According to ML-HSE06, DyErO₂S [#156] (remark: 4f levels left out) has a predicted least direct gap of 4.56 eV.
According to ML-HSE06, YUN3 [R3c] has a predicted least direct gap of 2.60 eV.
According to ML-r2SCAN+U, Na₃Cr₂V₃O₁₀ (sodium chromium vanadium oxide) [#1] has a predicted least direct gap of 0.94 eV.
At the ML-r2SCAN level, RbNaLi4P2O8 [P312] shows a predicted least direct gap of 5.91 eV.
According to ML-HSE06, SrCaNiAgF₁₂ [#15] has a predicted least direct gap of 1.98 eV.
According to ML-HSE06, Mg₄Sb₂O [#143] has a predicted least direct gap of 1.30 eV.
At the ML-HSE06 level, Na3Tl2Cl9 [C2/c] shows a predicted least direct gap of 3.32 eV.
According to ML-r2SCAN+U, B₂CO [#38] has a predicted least direct gap of 2.15 eV.
According to ML-HSE06, VOsOF₇ [#62] has a predicted least direct gap of 2.43 eV.
According to ML-r2SCAN+U, BaMoO₄ (barium molybdenum oxide) [#230] has a predicted least direct gap of 4.77 eV.
At the ML-HSE06 level, AgGaSnSe4 [I-4] shows a predicted least direct gap of 1.81 eV.
At the ML-r2SCAN level, SrZr₅O₁₁ (strontium zirconium oxide) [#14] shows a predicted least direct gap of 4.50 eV.
At the ML-HSE06 level, Mg₃Ta₂O₈ (magnesium tantalum oxide) [#7] shows a predicted least direct gap of 5.64 eV.
According to ML-HSE06, InHfF₅ (indium hafnium fluoride) [#15] has a predicted least direct gap of 4.65 eV.
According to ML-r2SCAN, LiYTe₂ (lithium yttrium telluride) [#122] has a predicted least direct gap of 2.23 eV.
At the ML-r2SCAN level, EuMg3SiN4 [I41/a] shows a predicted least direct gap of 0.69 eV.